Calculated results with some random noise added

formula, space group, case, theory, remark, result
zinc-blende GaAs, F-43m, Sn on Ga's site next to a vacancy of Ga, approximate hybrid DFT (HSE06), Sn_Ga–v_Ga can rearrange into a lower defect; v_Ga can rearrange into a lower defect, "binding energy of the complex (Sn_Ga[+] + V_Ga[2-] -> (Sn_Ga–V_Ga)[-], positive means attraction) 0.68 eV"
anatase (O2Ti), -, Ti vacancy neighboring a F atom occupying an O lattice site, approximate hybrid DFT (HSE06), the host may rearrange around F_O–v_Ti(+1), (+/3-) charge transition level above the VBM 2.21 eV